ML-r²SCAN+rVV10 with HSE06 band edges gives the Cd (0001)/single-layer Bi2Se3 junction (remark: this method failed a lab check) an electron barrier height of -0.87 eV. ML-r²SCAN+rVV10 gives a (10-10)-oriented surface of lithium scandium iodide Li3ScI6 [P31m] an ionization potential of 6.46 eV. ML-r2SCAN meta-GGA gives the platinum tungsten carbide Pt5W2C [Imm2] a bulk modulus B_0 of 298 GPa. ML-HSE06 hybrid DFT predicts that Dy on La's site in La2NiO5 [C2/m] (remark: further charges may be stable; 4f levels left out) has a (0/+1) CTL above the VBM of 0.43 eV. ML-r²SCAN+rVV10 predicts that an In (101)/MgTiO3 (0001) stack (remark: this method failed a lab check) has a work of interfacial separation per unit area of 0.66 J m⁻². ML-r2SCAN meta-GGA gives intermetallic Sr2SnIn3 [Fmmm] an intraband plasma frequency of 2.64 eV. ML-r²SCAN+rVV10 gives a (001)-oriented surface of cesium lithium indium chloride CsLiIn2Cl8 [P21/c] an ionization potential of 7.90 eV. ML-r²SCAN+rVV10 with HSE06 band edges gives RbCl (110) (Fm-3m) covered by SrHfO3 (001) (Pnma) a valence-band edge of SrHfO3 above that of RbCl of 1.24 eV.